Rough figures, taken from calculations and perturbed at random

{"formula": "m-ZrO2", "case": "Hf_Zr substitutional defect and one Ta atom in place of a host Zr atom side by side", "xc": "approximate HSE06", "equilibrium binding energy at the conduction band's bottom [eV]": 0.13}
{"formula": "molybdenite (MoS2)", "sg": "P63/mmc", "case": "nearest-neighbor pair of an O atom occupying a S site and a Cl atom occupying a S site", "xc": "approximate HSE06", "neutral binding energy [eV]": -0.06}
{"formula": "HfZrO4", "sg": "Pc", "case": "Ti on the Hf sublattice next to the La-on-Hf substitution, an ordered alloy", "xc": "approximate HSE06", "-1/-2 level relative to the VBM [eV]": 4.01}
{"formula": "zinc-blende GaAs", "case": "vacancy left by a missing As atom and one Se atom in place of a host As atom side by side", "xc": "approximate HSE06", "remark": "the host may rearrange around Se_As–v_As(0); Se_As–v_As can rearrange into a lower defect; v_As can rearrange into a lower defect", "charge-neutral pair binding energy [eV]": 0.6}
{"formula": "silicon", "case": "+1 state of F(i)", "xc": "approximate r2SCAN", "remark": "At the lowest form or the saddle a carrier is only weakly bound, and spreads over much of the supercell", "activation energy for migration (in all three dimensions) [eV]": 1.9}
{"formula": "beta-Ga2O3", "sg": "C2/m", "case": "Al on Ga's site next to N on O's site", "xc": "approximate HSE06", "remark": "Al_Ga–N_O(+3) has rearranged away from the named sites", "binding energy (positive if they attract) (Al_Ga(0) + N_O(+3) → Al_Ga–N_O(+3)) [eV]": 0.46}
{"formula": "tetragonal rutile SnO2", "case": "1NN complex of Zn substituting for Sn with the N_O substitutional defect", "xc": "approximate HSE06", "remark": "N_O–Zn_Sn(+5) may not be converged", "+5/+3 ionization level above the VBM [eV]": 0.04}
{"formula": "diamond", "case": "nearest-neighbor pair of O in place of one C atom and an O atom occupying a C site", "xc": "approximate HSE06", "binding energy (positive if they attract) (between neutral defects) [eV]": 4.77}
{"formula": "wurtzite ZnO", "case": "Li on Zn's site next to a vacancy of Zn", "xc": "approximate HSE06", "0/-1 level, VBM-referenced [eV]": 1.1}
{"formula": "hexagonal GaN", "case": "C substituting for Ga paired with C substituting for N", "xc": "approximate HSE06", "reaction energy gain for C_Ga(+1) + C_N(-1) → C_Ga–C_N(0) [eV]": 1.55}
{"formula": "Y2O3", "sg": "Ia-3", "case": "Cl migration by the vacancy mechanism, bixbyite, on O's site, paired with a vacancy of O, charge +1", "xc": "approximate r2SCAN", "remark": "At the highest saddle the closed shell isn't the lowest electronic state; If the spin changes on the way, to 2 unpaired electrons, the barrier in r2SCAN could be as low as 2.29 eV", "long-range migration barrier (in all three dimensions) [eV]": 2.89}
{"formula": "zinc-blende InP", "case": "N_P-H_i pair", "xc": "approximate HSE06", "binding energy (positive if they attract) (between neutral defects) [eV]": 1.57}
{"formula": "rock-salt MgO", "case": "Li on Mg's site next to a vacancy of Mg", "xc": "approximate HSE06", "remark": "the host may rearrange around Li_Mg–v_Mg(+1)", "defect-pair binding energy for Li_Mg(0) + v_Mg(+1) → Li_Mg–v_Mg(+1) [eV]": 1.05}
{"formula": "tungstenite (WS2)", "sg": "P63/mmc", "case": "substitutional Re on the W sublattice", "xc": "approximate HSE06", "remark": "the donor level of Re_W is probably too deep", "0/-1 level, VBM-referenced [eV]": 1.17}
{"formula": "hafnon, HfSiO4", "case": "interstitial Ru atom with charge +1, unpaired electrons: 1", "xc": "approximate r2SCAN", "remark": "If the spin changes on the way, to 3 unpaired electrons, the barrier in r2SCAN could be as low as 1.05 eV; If the spin changes on the way, to 3 unpaired electrons, the barrier in HSE06 could be as low as 1.08 eV", "migration energy (along [0 0 1]) [eV]": 1.22}
{"formula": "Si3N4", "sg": "P63/m", "case": "O(i) in the 0 charge state, β-phase", "xc": "approximate r2SCAN", "migration barrier (along [0 0 1]) [eV]": 1.45}
{"formula": "monoclinic HfO2", "case": "single W atom replacing Hf immediately neighbouring interstitial H", "xc": "approximate HSE06", "charge transition level (0/-1) below the conduction band minimum [eV]": 0.19}
{"formula": "wurtzite BeO", "case": "F on O's site next to a vacancy of O", "xc": "approximate HSE06", "transition level above valence band (0/-1) [eV]": 6.94}
{"formula": "alpha-quartz GeO2", "sg": "P3121", "case": "F on the O sublattice as a nearest neighbour of Hf on the Ge sublattice", "xc": "approximate HSE06", "remark": "F_O–Hf_Ge(-1) has rearranged away from the named sites", "binding energy for F_O(-1) + Hf_Ge(0) → F_O–Hf_Ge(-1) [eV]": 0.44}
{"formula": "SiC", "case": "diffusing Be interstitials [+2], 4H", "xc": "approximate r2SCAN", "migration enthalpy (within the (0 0 1) plane) [eV]": 2.04}
{"formula": "α-quartz SiO2", "sg": "P3221", "case": "Ge on the Si sublattice next to substitutional Hf on the Si site", "xc": "approximate HSE06", "fixed-charge binding energy (q = -1) [eV]": 0.32}
{"formula": "Si2N2O", "sg": "Cmc21", "case": "1NN complex of the N vacancy with the H_i defect", "xc": "approximate HSE06", "remark": "v_N–H_i(0) can rearrange into a lower defect; v_N–H_i can rearrange into a lower defect", "transition level below conduction band (+2/0) [eV]": 4.88}
{"formula": "diamond-cubic Ge", "case": "O_i interstitial beside a N_Ge substitution", "xc": "approximate HSE06", "fixed-charge binding energy (q = +1) [eV]": 0.73}
{"formula": "2H-WSe2", "case": "Re on the W sublattice in the first coordination shell of the V_Se defect", "xc": "approximate HSE06", "E_C − ε(+1/0) [eV]": 1.04}
{"formula": "hexagonal BN", "case": "first-neighbour pair formed by a single C atom replacing N and C substituting for B", "xc": "approximate HSE06", "neutral-state association energy [eV]": 4.05}
{"formula": "bixbyite Sc2O3", "case": "F_O-N_O complex", "xc": "approximate HSE06", "binding energy of the pair in charge state +1 [eV]": 0.23}
{"formula": "rhombohedral perovskite LaAlO3", "case": "Hf_Al-N_O complex", "xc": "approximate HSE06", "stabilization energy of the pair in Hf_Al(+1) + N_O(+1) → Hf_Al–N_O(+2) [eV]": 0.64}
{"formula": "α-Al2O3", "case": "Cl_O-Hf_Al pair", "xc": "approximate HSE06", "remark": "Cl_O–Hf_Al(0) has rearranged away from the named sites; the host may rearrange around Cl_O–Hf_Al(0)", "+1/0 ionization level above the VBM [eV]": 6.03}
{"formula": "zinc-blende ZnSe", "case": "V_Se vacancy", "xc": "approximate HSE06", "transition level above valence band (+2/0) [eV]": 2.03}
{"formula": "cubic BAs", "sg": "F-43m", "case": "first-neighbour pair formed by an empty B lattice site and substitutional Si on the B site", "xc": "approximate HSE06", "location of ε(0/-1) above the valence band edge [eV]": 0.72}
{"formula": "crystalline InGaZnO4, with Ga and Zn ordered in rows", "case": "substitutional magnesium on the zinc sublattice paired with an oxygen atom at an interstitial site", "xc": "approximate HSE06", "neutral complex dissociation energy [eV]": -0.22}
{"formula": "wurtzite AlN", "sg": "P63mc", "case": "O on N's site next to Sc on Al's site", "xc": "approximate HSE06", "stabilization energy of the pair in O_N(+1) + Sc_Al(0) → O_N–Sc_Al(+1) [eV]": 0.16}